Predictions of a model fitted to DFT for real and hypothetical materials (not calculations)

When a (01-18)-oriented surface of BaO2Sr (R-3m) is calculated with an ML model of the study of adsorption in HSE06 (starting from r²SCAN's structures), the Ead of F using HSE06 is 0.41 eV. We ran an ML model of the study of adsorption in HSE06 (starting from r²SCAN's structures) on the (20-1) surface of CsAlCr2O8 (C2/m) and found that its Ead of H using HSE06 is -0.73 eV. We ran ML-DFT (r2SCAN) on a (131)-oriented surface of TiGe2 (titanium digermanide) (Fddd) and found that its hydrogen adsorption energy calculated with the r²SCAN functional is -0.15 eV. When the (201) surface of Zr3Ta6Nb3Si5 (P42/mmc) is calculated with ML-RPBE, the carbon adsorption energy calculated with the RPBE functional is 0.70 eV. When a (111)-oriented surface of Cu2H2Sr (Fddd) is calculated with an ML model of the study of adsorption in HSE06 (starting from r²SCAN+rVV10's structures), the Ead of S using HSE06 is -1.61 eV. We ran an ML model of the study of adsorption in HSE06+D4 (starting from r²SCAN's structures) on the (0001) surface of Sc3Fe7Ga2 (R-3m) and found that its adsorption energy ΔE_H calculated with HSE06+D4 is -0.91 eV. When a (010)-oriented surface of Ag2MnSSnTe3 (Cm) is calculated with an ML model of the study of adsorption in HSE06 (starting from r²SCAN's structures), the Ead of H using HSE06 is 0.59 eV. When a (0001)-oriented surface of N2Ta2Zr (R-3m) is calculated with an ML model of the study of adsorption in HSE06 (starting from r²SCAN's structures), the Ead of H using HSE06 is -1.22 eV. When a (210)-oriented surface of C4Hf3Zr (Pm-3m) is calculated with ML-DFT (r2SCAN), the adsorption energy of H2O calculated with the r²SCAN functional is -0.90 eV. We ran an ML model of the study of adsorption in HSE06 (starting from r²SCAN's structures) on the (0001) surface of Hf9Mg4Fe8Ge3 (P-3) and found that its Ead of H using HSE06 is -0.94 eV. We ran an ML model of the study of adsorption in HSE06+D4 (starting from r²SCAN's structures) on a (10-11)-oriented surface of AlC2Sc3 (P6_3/mmc) and found that its E_ads of HCOO (HSE06+D4) is -3.88 eV. When a (11-2)-oriented surface of Ga3Zn7 (C2/m) is calculated with an ML model of the study of adsorption in HSE06+D4 (starting from r²SCAN's structures), the adsorption energy ΔE_H calculated with HSE06+D4 is 0.28 eV. When a (10-10)-oriented surface of Au3LaZn5 (P6_3/mmc) is calculated with ML-BEEF-vdW, on RPBE's structures, the BEEF-vdW carbon adsorption energy E_ads is 3.05 eV. We ran ML-DFT (r2SCAN) on a (100)-oriented surface of ZnO (zinc oxide) (Fm-3m) and found that its adsorption energy of CO calculated with the r²SCAN functional is -0.35 eV. We ran ML-RPBE on a (001)-oriented surface of As2Cd3Ge2P4 (I-42d) and found that its hydrogen adsorption energy calculated with the RPBE functional is 0.09 eV. We ran ML-RPBE on a (101)-oriented surface of LaMo2P2 (Pnma) and found that its oxygen adsorption energy calculated with the RPBE functional is -1.75 eV. We ran an ML model of the study of adsorption in HSE06+D4 (starting from r²SCAN's structures) on a (010)-oriented surface of Rh4Y2Zr3 (P2_1/c) and found that its adsorption energy ΔE_H calculated with HSE06+D4 is -1.05 eV. When the (001) surface of Ac10S19 (P42/n) is calculated with an ML model of the study of adsorption in HSE06 (starting from r²SCAN+rVV10's structures), the Ead of O using HSE06 is 1.25 eV. We ran an ML model of the study of adsorption in HSE06 (starting from r²SCAN's structures) on a (210)-oriented surface of Al5Au2Pd4Ti (P4/mbm) and found that its Ead of H using HSE06 is -0.55 eV. When a (010)-oriented surface of CaCrO4 (calcium chromate) (Cmcm) is calculated with ML-BEEF-vdW, on RPBE's structures, the BEEF-vdW hydrogen adsorption energy E_ads is -0.39 eV. We ran ML-DFT (r2SCAN) on a (001)-oriented surface of BGa (Cmcm) and found that its oxygen adsorption energy calculated with the r²SCAN functional is -0.44 eV. When a (0001)-oriented surface of Co4Hg2Sc2Ta3 (R-3m) is calculated with ML-DFT (r2SCAN), the adsorption energy of OH calculated with the r²SCAN functional is 0.35 eV. When a (110)-oriented surface of GeZr4 (I4/mmm) is calculated with ML-RPBE, the adsorption energy of CO calculated with the RPBE functional is -2.96 eV. We ran ML-RPBE on a (0001)-oriented surface of Mg6NZr2 (R-3m) and found that its nitrogen adsorption energy calculated with the RPBE functional is -0.64 eV.